Q: What does ML-r2SCAN+rVV10 give for Si10H9BrN4S (space group P-1)?
A: The 13 component of the elastic stiffness tensor in Voigt notation is 13 GPa.

Task: estimate the ML-DFT-r2SCAN result for RuBiSe (space group P21/c).
Answer: 13 component of the elastic stiffness tensor in Voigt notation 66 GPa

Q: What does ML-DFT-r2SCAN give for CaBiFeO6 (space group P-31c)?
A: The 13 component of the elastic stiffness tensor in Voigt notation is 61 GPa.

Q: What does ML-DFT-r2SCAN give for Mg2Ga2PN5 (space group Cm)?
A: The 13 component of the elastic stiffness tensor in Voigt notation is 104 GPa.

Task: estimate the ML-DFT-r2SCAN result for Hf2CuNiSb4 (space group C2/c).
Answer: 13 component of the elastic stiffness tensor in Voigt notation 70 GPa

Q: What does ML-r2SCAN+rVV10 give for IrNi2Te6 (space group P-31m)?
A: The 13 component of the elastic stiffness tensor in Voigt notation is 32 GPa.

Task: estimate the ML-r2SCAN+rVV10 and r2SCAN result for RbSmSiS4 (space group P2_12_12_1).
Answer: 13 component of the elastic stiffness tensor in Voigt notation 13 GPa

Task: estimate the ML-DFT-r2SCAN result for Ti3NbMn (space group C2/m).
Answer: 13 component of the elastic stiffness tensor in Voigt notation 105 GPa

Q: What does ML-r2SCAN+rVV10 give for KCd2Sb2 (space group P4/nmm)?
A: The 13 component of the elastic stiffness tensor in Voigt notation is 21 GPa.

Task: estimate the ML-r2SCAN+rVV10 result for C20H28CaNa2O26 (space group C2/m).
Answer: 13 component of the elastic stiffness tensor in Voigt notation 18 GPa

Task: estimate the ML-r2SCAN+rVV10 result for Sr2ZnSbP (space group P2_1/m).
Answer: 13 component of the elastic stiffness tensor in Voigt notation 24 GPa

Q: What does ML-r2SCAN+U give for Nb4CoO12 (space group P1)?
A: The 13 component of the elastic stiffness tensor in Voigt notation is 58 GPa.

Q: What does ML-r2SCAN+U give for Mn2VCo2MoO12 (space group C2/m)?
A: The 13 component of the elastic stiffness tensor in Voigt notation is 81 GPa.

Task: estimate the ML-DFT-r2SCAN result for Ca2IrZn6 (space group P-3m1).
Answer: 13 component of the elastic stiffness tensor in Voigt notation 61 GPa

Q: What does ML-DFT-r2SCAN give for HfBaAu2 (space group Amm2)?
A: The 13 component of the elastic stiffness tensor in Voigt notation is 53 GPa.

Task: estimate the ML-DFT-r2SCAN result for NiAuZn2 (space group P4/mmm).
Answer: 13 component of the elastic stiffness tensor in Voigt notation 146 GPa